formula; symmetry; case; theory; mode-heat-capacity-weighted average anharmonic linewidth as a percentage of frequency
monoclinic Mn2CrAsO6; P21/c, monoclinic; at 300 K; ML-r2SCAN+U; 2.54